Machine-learning estimates, not calculations

estimated HSE06 gives Fe substituting for Al next to interstitial Be in α-Al2O3 (remark: shallow levels aren't counted) a transition level for +2/+1 relative to the VBM of 2.69 eV.
ML-HSE06 predicts that Ta on the Hf site next to interstitial Cr in baddeleyite-type HfO2 has a binding energy (positive if they attract) (Fermi level at the conduction band's bottom) of 0.2 eV.
surrogate HSE06 gives substitutional Ag on the Si sublattice next to a Si vacancy in silicon (remark: shallow levels aren't counted) a transition level above valence band (+1/0) of 0.14 eV.
surrogate HSE06 predicts that the Mo_Zr-V_O complex in monoclinic ZrO2 (P21/c) has a binding energy (positive if they attract) (Mo_Zr(-1) + v_O(-1) + e⁻ → Mo_Zr–v_O(-3)) of 1.23 eV.
estimated HSE06 predicts that F at an interstitial site in the first coordination shell of C on the Ga sublattice in hexagonal GaN has an energy lowering upon pairing, C_Ga(+1) + F_i(+1) → C_Ga–F_i(+2) of 1.43 eV.
ML-estimated HSE06 gives the 1NN complex of interstitial Cr with the Se-on-As substitution in zinc-blende GaAs a charge-conserving binding energy for Se_As(+1) + Cr_i(0) → Se_As–Cr_i(+1) of 0.19 eV.